Estimates, from a fitted model

Table. ML-estimated band-gap energy [electron-volts].
Ag2CuO2 | 1.03
Cs2Cd0.2Hg5.8S7 | 1.64
W0.6Si0.4Se2 | 1.27
MoNa3S4Cl | 2.75
Ga0.95In0.05Se | 2.03
RbAg5P2O8 | 2.66
K2Al2Se7 | 2.33
Sr0.7Ba0.3PtO3 | 1.58